Estimates, from a fitted model

# ML-estimated energy gap [electron volts]; ML-estimated linear thermal expansion coefficient [10⁻⁶/K]; ML-estimated volume per atom [Å³ per atom]; ML-estimated Debye characteristic temperature [K]
CsZn₂InS₄ is 3.2, 13.7, 25.8, 237
CsNaAs₂O₆ is 4.8, 20.7, 16.53, 289
Ir₀.₀₈Rh₀.₉₂S₁.₉₂ is 0.66, 9.0, 15.58, 352
Bi₁.₃Ga₀.₇Te₃ is 0.27, 16.4, 31.9, 157
Ca₀.₉₉₉Pb₀.₀₀₁MgSi₂O₆ is 7.8, 9.1, 10.95, 667
Rb₂SnBr₄.₉₁I₁.₀₉ is 2.2, 38.7, 36.2, 120
AsSBr is 2.4, 29.7, 26.1, 160
GaAs₀.₇₁Sb₀.₂₉ is 0.9, 6.4, 24.2, 316
GeSbS is 1.5, 11.8, 26.5, 211
Rb₅Tl₃Se₀.₀₅O₀.₉₅ is 0.46, 35.3, 37.6, 121
Cs₂PtCl₆O₁₈ is 3.3, 40.8, 16.49, 190
ZrIrSb0.98Al0.02 is 1.9, 7.0, 20.5, 294
SeO is 3.1, 32.3, 18.76, 189
MgRbSb (No. 129) is 1.0, 24.2, 33.6, 217
RbSmCdSe₃ is 2.4, 18.9, 30.3, 174
PbTe₀.₂Se₀.₈ is 0.19, 19.7, 29.7, 170
Sc2S2.85Se0.15 is 2.0, 10.6, 21.2, 399
Rb₄SiS₄ is 3.5, 29.5, 31.2, 174
BaNa2Tm2CdS6 is 3.1, 16.1, 23.6, 264
Mg₆Se₅O is 4.2, 16.1, 19.17, 370
P21/c C2O3 is 4.5, 27.0, 11.99, 299
PbZr₀.₃₃Ti₀.₆₇O₃ is 3.7, 6.7, 13.34, 303
Mo₂SeBr₂ is 1.6, 21.3, 24.8, 157
Na₃TlCl₆ is 3.3, 35.8, 25.4, 181